At the ML-HSEsol level, triclinic KAlH4P4O14 (space group #2) (remark: without LO-TO splitting) shows a highest phonon wavenumber at q = 0 (without LO–TO splitting) of 3278 cm^-1.

At the ML-r²SCAN level, trigonal Na2SrSiO4 (space group #163) (remark: without LO-TO splitting) shows a highest phonon wavenumber at q = 0 (without LO–TO splitting) of 958 cm^-1.

According to ML-r²SCAN, monoclinic Ga4O5F2 (space group #12) (remark: without LO-TO splitting) has a highest phonon wavenumber at q = 0 (without LO–TO splitting) of 810 cm^-1.

At the ML-r²SCAN level, orthorhombic LuMoO3 (space group #63) (remark: without LO-TO splitting) shows a highest phonon wavenumber at q = 0 (without LO–TO splitting) of 686 cm^-1.

According to ML-r²SCAN, rhombohedral Ba3SnTe3S (space group #160) (remark: without LO-TO splitting) has a highest phonon wavenumber at q = 0 (without LO–TO splitting) of 204 cm^-1.

According to ML-r²SCAN, orthorhombic Lu2Si4Sn3Au (space group #69) (remark: without LO-TO splitting) has a highest phonon wavenumber at q = 0 (without LO–TO splitting) of 362 cm^-1.

According to ML-r²SCAN, BaPuV2O8 (space group C2/m) (remark: without LO-TO splitting) has a highest phonon wavenumber at q = 0 (without LO–TO splitting) of 931 cm^-1.

According to ML-r2SCAN0, orthorhombic BaSi(NO4)2 (space group #16) (remark: without LO-TO splitting) has a highest phonon wavenumber at q = 0 (without LO–TO splitting) of 1499 cm^-1.